Estimated by a model fitted to DFT

estimated HSE predicts that a complex of substitutional Ge on the In site and substitutional Na on the In site (Ge_In–Na_In) in bixbyite indium sesquioxide in No. 206 has an Eb (positive means attraction) for EF at the CBM of 1 eV.
ML-estimated HSE gives a complex of substitutional Ca on the Ga site and an interstitial Be atom (Ca_Ga–Be_i) in β-gallia an Eb (positive means attraction) for Ca_Ga^0 + Be_i^2+ -> (Ca_Ga–Be_i)^2+ of 0.54 eV.